These calculated values have been blurred a little, so none is exact

We ran approximate HSE06 on the first-neighbour pair formed by interstitial Li and a single In atom replacing Ga in β-Ga2O3 and found that its charge-neutral pair binding energy is 0.27 eV.
We ran approximate HSE06 on the S_O-Sc_Hf pair in monoclinic HfO2 (P21/c) (remark: S_O–Sc_Hf(+5) may not be converged; the host may rearrange around S_O(+6); S_O(+6) may not be converged; a level of S_O–Sc_Hf may be missing) and found that its association energy for S_O(+6) + Sc_Hf(-1) → S_O–Sc_Hf(+5) is 1.96 eV.
When B on C's site next to O on C's site in 4H-SiC is calculated with approximate HSE06, the binding energy of the +1 complex is 1.29 eV.
We ran approximate HSE06 on the B_Si-Bi_Si complex in diamond cubic Si (Fd-3m) and found that its energy released by the reaction B_Si(-1) + Bi_Si(+1) → B_Si–Bi_Si(0) is 0.34 eV.
When one Mg atom in place of a host Si atom in the first coordination shell of N at a site normally held by O in α-quartz SiO2 is calculated with approximate HSE06 (remark: Mg_Si–N_O can rearrange into a lower defect), the binding energy for E_F pinned at mid-gap is 0.36 eV.
When S on the As sublattice as a nearest neighbour of a single B atom replacing Ga in ZB GaAs is calculated with approximate HSE06, the binding energy of the 0 complex is -0.45 eV.
When La at a site normally held by Al next to a single La atom replacing Al in alpha-Al2O3 (R-3c) is calculated with approximate HSE06, the binding energy (positive if they attract) (La_Al(0) + La_Al(0) → La_Al–La_Al(0)) is -0.05 eV.
When a Ge_Al substitution next to silicon replacing an aluminum atom in wurtzite AlN is calculated with approximate HSE06, the binding energy with the Fermi level at the valence band's top is -0.62 eV.
We ran approximate HSE06 on Cd on the Ga site beside Al substituting for Ga in wurtzite GaN and found that its binding energy (positive if they attract) (Al_Ga(0) + Cd_Ga(0) → Al_Ga–Cd_Ga(0)) is 0.3 eV.
We ran approximate HSE06 on Ta on the Hf site beside a F atom occupying an O site in HfZrO4 (Pc) (an ordered alloy) (remark: F_O–Ta_Hf(-6) may not be converged; some electrons of F_O–Ta_Hf(-6) may be the host's own; Ta_Hf(-5) may not be converged) and found that its binding energy (positive if they attract) (F_O(-1) + Ta_Hf(-5) → F_O–Ta_Hf(-6)) is 0.42 eV.
We ran approximate HSE06 on Ga on Zr's site next to a vacancy of O in monoclinic ZrO2 (P21/c) (remark: the host may rearrange around Ga_Zr(+2)) and found that its Fermi-level-dependent binding energy at the host's own trapped hole's level is 0.84 eV.